Surrogate-model predictions

Within ML-r²SCAN+rVV10, P-3m1 Ta2C(0001) on P6/mmm HfB2(10-11) is found to have a work of separation (WoS) of 4.8 J/m².
Within ML-r²SCAN+rVV10, trigonal IrGe4(0001)/hexagonal palladium silicide (0001) is found to have a work of separation (WoS) of 3 J/m².
Within ML-r²SCAN+rVV10, strontium(111)/sodium oxide (110) (antifluorite type) (remark: this method failed a lab check: a work of adhesion's change between two substrates) is found to have an interfacial cleavage energy of 1 J/m².
Within ML-r²SCAN+rVV10, P213 PdGa(100) on Cmcm NiB(111) is found to have a work of separation (WoS) of 2.2 J/m².
Within ML-r²SCAN+rVV10, trigonal magnesium bromide (0001)/rhombohedral RbTmO2(10-14) is found to have a work of separation (WoS) of 0.3 J/m².
cubic hafnium oxide (110)/orthorhombic lanthanum yttrium oxide (100) was studied in ML-r²SCAN+rVV10, where its work of separation (WoS) equals 2.3 J/m².
fluorite-type nickel disilicide (111)/cubic YPd3(111) was studied in ML-r²SCAN+rVV10, where its work of separation (WoS) equals 2.9 J/m².
cubic niobium-tin(100)/cubic dysprosium dihydride (110) was studied in ML-r²SCAN+rVV10, where its work of separation (WoS) equals 2.3 J/m².